Surrogate-model predictions

| compound | space group | system | method | remark | result |
|---|---|---|---|---|---|
| bromellite (BeO) | - | (V$_{\mathrm{O}}$ + Nb$_{\mathrm{Be}}$) complex | ML-HSE06 hybrid DFT | shallow levels aren't counted | transition level above valence band (+2/+1) 3.63 eV |
| β-Ga2O3 | C2/m | interstitial K next to interstitial Ni | estimated HSE06 hybrid DFT | - | binding energy (positive if they attract) (K_i(+1) + Ni_i(+1) → K_i–Ni_i(+2)) -0.33 eV |
| o-HfO$_{2}$ | Pca2$_{1}$ | (Fe$_{\mathrm{i}}$ + Ta$_{\mathrm{Hf}}$) complex | surrogate HSE06 hybrid DFT | - | binding energy (positive if they attract) (Ta_Hf(+1) + Fe_i(+2) → Ta_Hf–Fe_i(+3)) -0.12 eV |
| θ-Al$_{2}$O$_{3}$ | - | (Se$_{\mathrm{O}}$ + B$_{\mathrm{Al}}$) complex | estimated HSE06 hybrid DFT | - | binding energy (positive if they attract) (Fermi level at mid-gap) 0.99 eV |